According to ML-HSE06, a (1 1 $\bar{1}$)-oriented surface of Na$_3$TcO$_4$ (space group No. 13) (from the bulk band edges) has a VBM depth below vacuum of 4.0 eV.